Estimates, from a fitted model

Table. ML-estimated band gap [eV].
Sn₀.₉₅In₀.₀₁₂Yb₀.₀₂₈Ga₀.₀₄Te = 0.29
MnO₁₄S₂Sr₂Te₂ = 3.36
dysprosium nickel samarium oxide DyNiSm₅O₁₀ = 3.41
Ba0.58Pb0.42S = 1.95
Bi₂F₄FeIO₂ = 1.79
RbZrAgS3 = 1.82
KPr0.98Gd0.02S2 = 3.52
Ag₂Al₂Se₆Si = 2.72
MnN₂O₂S₂ = 2.72
Bi₂MnO₆ = 1.26
C₄H₁₀I₃OZr = 2.74
potassium rubidium gallium selenide K₂RbGa₃Se₆ = 2.60
Cd₀.₇₅Zn₀.₅S₀.₂₅Se₀.₅ = 1.41
Cu1.5Ni0.5O = 2.15
vanadium bismuth oxide V₄Bi₂O₁₃ (P2₁/c) = 2.31
Ba2ZnAsP = 1.11